Formula; Space group; Case; Functional; Remark; Result
orthorhombic SrPdAl3; Cmcm, No. 63; (001) surface; ML-RPBE; -; ΔE_ads(OOH) at the RPBE level 2.00 eV
rhombohedral LuBeInO4; R3m, No. 160; -; ML-r2SCANh; -; high-frequency relative permittivity 3.70
crystalline Mo3WN4 on amorphous Al2O3; -; -; ML-r2SCAN; "a learned potential made the glass; this method failed a lab check"; eWF 4.26 eV
monoclinic Mn2Si3Nb2O12; C2, No. 5; -; ML-HSE06; -; high-frequency relative permittivity 3.79
Zn0.125Cd0.8125Mg0.0625Se–In0.75Al0.25As0.6875P0.3125 heterointerface, strained to In0.125Al0.875As (001); -; -; ML-HSE06 + spin-orbit coupling; this method failed a lab check; conduction band offset ΔE_c (positive if lower in the first layer) 0.37 eV
In0.1875Al0.375Ga0.4375As–AlxGa1−xSb (x = 0.125) heterointerface, strained to InP (001); -; -; ML-HSE06 + spin-orbit coupling; this method failed a lab check; valence band offset ΔE_v (positive if lower in the second layer) -0.89 eV
rhombohedral osmium dinitride; R-3, No. 148; -; ML-r2SCAN; -; incompressibility 354 GPa
InxAl1−xP (x = 0.5625)–ZnS1−xTex (x = 0.5) heterointerface, strained to GaAs0.375P0.625 (001); -; -; ML-HSE06 + spin-orbit coupling; this method failed a lab check; valence band offset ΔE_v (positive if lower in the second layer) -0.32 eV